We used a machine-learned model to estimate what the named method would give for every value below; these are not calculations or measurements. Some random noise has been added.

Q: What is the ML-predicted HSE06 defect binding energy (pair and separate parts all uncharged, positive means bound) for the Nb_Ge substitutional defect directly beside a single C atom replacing Ge in germanium? A: 1.5 eV.
When a single Pd interstitial and the Sb-on-Ge substitution side by side in germanium is treated with ML-predicted HSE06, the neutral-pair binding energy (positive when the pair is more stable than its separate neutral parts) is about 0.1 eV.
With ML-predicted HSE06, the binding energy (separated minus paired, all defects neutral) for a single Pt interstitial and a single Ca atom replacing Si in adjacent positions in the silicon lattice is 2.84 eV.
We consider a vacancy whose nearest neighbours include four Se in Si after capturing Zr at an interstitial site (remark: all defects neutral), for which the ML-predicted HSE06 stepwise interstitial binding energy is about 1.1 eV.
The ML-predicted HSE06 prediction for the stepwise interstitial binding energy of the F interstitial attached to a vacancy with two Sb on neighbouring lattice sites in silicon (remark: all defects neutral) is 2.6 eV.
The short answer is that the ML-predicted HSE06 pair binding energy (neutral charge states, negative if unbound) for the Cu_Si substitutional defect paired with the Au-on-Si substitution at nearest-neighbour distance in Si is 0.98 eV.
For the defect in germanium made by adding one N atom in an interstitial position to the dopant-decorated vacancy B2V, the ML-predicted HSE06 sequential binding energy (energy with which the preformed neutral cluster holds one further neutral interstitial) is about 3.6 eV.
Within ML-predicted HSE06, the total binding energy (energy released on assembling the neutral cluster from isolated neutral defects) for a vacancy decorated with one Ge and three Al on adjacent substitutional sites in Si (Fd-3m) comes to 3.7 eV.
Based on ML-predicted HSE06, the interstitial trapping energy for a cluster of one Sb substituted next to a vacancy in Si after capturing a single B interstitial (remark: all defects neutral) is estimated at 6.5 eV.
